Ti3ScRe5 (010) (Cmcm, orthorhombic) by ML-DFT-r2SCAN -> surface energy 2.67 J/m2
K2Sr(H2As2O7)2·2H2O (P-1, triclinic), K_i, at the defect's most favorable μ limit by ML-r²SCAN with HSE06 band edges (remark: further charges may be stable) -> formation energy with Fermi level in mid gap 0.90 eV
HfGe2(010) deposited on InGaP2(112) [zincblende (110)] by ML-r²SCAN+rVV10 with HSE06 band edges (remark: this method failed a lab check) -> electron barrier 0.97 eV
melt-quenched amorphous S45Ge32Si15As8 by ML-r²SCAN+D3 (remark: a learned potential made the glass) -> predicted gap without tail states 1.71 eV
Mg2SnGeP4 (Cmcm) by ML-DFT-r2SCAN -> mean electron mass 0.29 m_e
melt-quenched amorphous Nb2O5–TiO2–Ta2O5–BaO (35.7 mol% Nb2O5, 44.3 mol% TiO2, 7.1 mol% Ta2O5, 12.9 mol% BaO) by ML-r²SCAN+rVV10 (remark: a learned potential made the glass) -> formation energy -3.06 eV/atom
CaSb2F12 (100) (P-1, triclinic), from the bulk band edges by ML-r²SCAN+rVV10 -> ionization energy 11.04 eV
Th2PbC (P6_3/mmc, hexagonal) by ML-DFT-r2SCAN -> plasma energy in r2SCAN 4.16 eV
ordered Hf1.5Zr1.5Co2 (001) (Amm2, orthorhombic) by ML-DFT-r2SCAN -> work function 3.46 eV
amorphous Ge57Se35Te8 by ML-r²SCAN+rVV10 (remark: a learned potential made the glass) -> Young's modulus 37.0 GPa
TaN(11-20) (P-6m2) deposited on AlSb(110), coincidence cell 2 by ML-r²SCAN+rVV10 with HSE06 band edges (remark: this method failed a lab check) -> electron barrier 1.03 eV
Cu3In2SbO6 (C2/m, monoclinic) by ML-evGW0 -> predicted band gap 1.61 eV